crystal  symmetry  functional  Poisson's ratio
arsenic monosulfide  P-1, No. 2  ML-r2SCAN+rVV10  0.262
C3In4La4N4  R3m, No. 160  ML-r²SCAN  0.297